ML estimates.

Compound & Space group & Functional & Effective mass (holes) [m_e] \\
\hline
La3HfB5S9O5 & P-1 & ML-r2SCAN meta-GGA & 1.67 \\
monoclinic Pr2C3N6 & C2/m & ML-r²SCAN+rVV10 & 1.61 \\
orthorhombic MgGdCsSe3 & Cmcm & ML-r²SCAN+rVV10 & 1.25 \\
monoclinic Mo2Na2O7 & Pm & ML-r2SCAN meta-GGA & 4.3 \\
CdZnTeSe & P21/c & ML-r²SCAN+rVV10 & 0.59 \\
triclinic Mn5TiPu2Ce2O20 & P-1 & ML-r²SCAN+U & 4.4 \\
rhombohedral BiLuO3 & R3c & ML-r2SCAN meta-GGA & 3.9 \\
triclinic C9H11BO4 & P1 & ML-r²SCAN+rVV10 & 6.0 \\